Predictions of a model fitted to DFT for materials that may not exist (not calculations).

Compound & Functional & Remark & Result \\
\hline
Zn$_x$Cd$_{1-x}$Se (x = 0.4375)/Hg$_x$Mg$_{1-x}$Se (x = 0.125) heterostructure on a (110) In$_{0.1875}$Al$_{0.5625}$Ga$_{0.25}$As substrate & ML-HSE06 + spin-orbit coupling & this method failed a lab check & conduction band step from Zn$_{0.4375}$Cd$_{0.5625}$Se to Hg$_{0.125}$Mg$_{0.875}$Se 0.5 eV \\
In$_x$Ga$_{1-x}$As (x = 0.125)/Al$_{0.6875}$Ga$_{0.3125}$As$_{0.9375}$P$_{0.0625}$ heterostructure on a (001) AlAs$_{0.75}$P$_{0.25}$ substrate & ML-HSE06 + spin-orbit coupling & this method failed a lab check & conduction band step from In$_{0.125}$Ga$_{0.875}$As to Al$_{0.6875}$Ga$_{0.3125}$As$_{0.9375}$P$_{0.0625}$ 0.3 eV \\